Output of a DFT surrogate for materials that may not exist (not simulated directly).

[an ML model of a learned potential] glassy Si0.8La0.13Ta0.07Ox: ρ = 3.05 g cm⁻³
[ML-r2SCANh] CuTiO3 (Pnma): predicted band gap Eg = 2.38 eV
[ML-HSE] Ga7GeAs3S4 (P-1), (011) surface, from the bulk band edges: ionisation energy = 5.59 eV
[ML-r2SCAN+rVV10 with HSE06 band edges] hexagonal Hf (10-11)/cubic NaF (100) contact (remark: this method failed a lab check): electron Schottky barrier = 1.59 eV
[ML-r2SCAN+rVV10] BaZnSb2 (I4/mmm), neutral Ba vacancy, Ba-rich: formation energy E_f = 4.18 eV
[ML-r²SCAN] C2H4K2N2O5 (P21/c), at 300 K: lattice thermal conductivity κl in the absence of isotopic disorder = 0.89 W/mK
[ML-r²SCAN] Os4Cu4Sr7BaO24 (I4/m), (1 1 0) surface plane: workfunction = 3.91 eV
[ML-r2SCAN+rVV10] monolayer MoS2/Cu3Au (111): unrelaxed work of separation W_sep = 0.84 J/m2
[ML-r²SCAN] Sn2LaCu (Amm2), (1 0 2) surface plane: specific surface energy = 0.81 J/m2
[ML-r2SCAN+rVV10] ordered Cd0.875Hg0.125Se (F-43m): average linear thermal expansion coefficient at 300 K = 3.4 ppm/°C
[ML-HSE06 + SOC] MgSe/GaAs0.9375P0.0625 on ZnTe(001) (remark: this method failed a lab check): VBO (MgSe − GaAs0.9375P0.0625) = -1.90 eV
[ML-r2SCAN+rVV10] amorphous Si37Zn42S21 (remark: a learned potential made the glass): ρ = 3.88 g cm⁻³
[ML-HSE] amorphous Al62Si25Sc13 oxide (remark: a learned potential made the glass): predicted Eg (with band tails) = 5.53 eV
[ML-r2SCAN+rVV10] B2 YAg (111) grown on monoclinic ZnSiO3 (110) (remark: this method failed a lab check): work of separation = 2.35 J/m2
[ML-r²SCAN] PdZr2O (Cmcm): Drude plasma energy ħΩ_p = 3.50 eV
[ML-HSE] Rb3InP2 (P-1), (11-2) surface, from the bulk band edges: ionisation energy = 2.61 eV
[ML-PBEsol+U] SnZnMgSe4 (I-4) (remark: without LO-TO splitting): highest-frequency Γ mode without LO–TO splitting = 281 1/cm
[ML-r²SCAN] Cu2HgSiTe4 (Pmn21): ion-clamped dielectric constant = 12.6
[ML-HSEsol] ScZnAsSe (R3m): ion-clamped dielectric constant = 8.8
[ML-r²SCAN] Rb4MgZn5Ag3F19 (P-1): effective mass of a hole (m*h) = 14.5 m_e
[ML-r²SCAN] YbFeCo6Ge8 (P6/mmm), (0001) surface: specific surface energy = 1.42 J/m2
[ML-r²SCAN] Sc3Ir on top of amorphous ZrO2 (remark: a learned potential made the glass; this method failed a lab check): effective work function of the metal on the dielectric = 3.58 eV
[ML-r2SCAN+rVV10 with HSE06 band edges] W (110)/WO3 (010) interface: electron Schottky barrier = -0.15 eV
[ML-r²SCAN] Ag2PtMg6 (P-3m1): E_f = -0.29 eV atom⁻¹
[ML-r2SCAN+rVV10] Y2Rb2TeS2O (P2/m): electron effective mass m* = 0.63 m_e
[an ML model of a learned potential] glassy S0.61Sb0.39: ρ = 4.00 g cm⁻³
[ML-r²SCAN] Li9In2N5 (P-1): G-modulus = 56 GPa
[ML-r2SCAN+rVV10] monoclinic Ni3Sn4 (20-1) grown on orthorhombic LiB3O5 (210) (remark: this method failed a lab check): work of separation = 0.45 J/m2
[an ML model of the study of adsorption in HSE06+D4 (starting from r2SCAN+rVV10's structures)] Al3W4Hf2C3 (C2/c), (1 0 0) surface plane: HSE06-D4 adsorption energy of CO = -2.31 eV
[ML-r2SCAN+rVV10] monoclinic ZnSiO3 (100) grown on orthorhombic SrZnO2 (100), coincidence cell 2 (remark: this method failed a lab check): work of separation = 1.85 J/m2
[ML-HSE06 + SOC] Ge0.65625Si0.34375/Ge0.3125Si0.6875, (110) orientation, at the in-plane lattice constant of Ge (remark: this method failed a lab check): CBO (Si0.6875Ge0.3125 − Si0.34375Ge0.65625) = -0.21 eV
[ML-r2SCANh] NpKCsO4 (I4mm): E_f = -2.69 eV atom⁻¹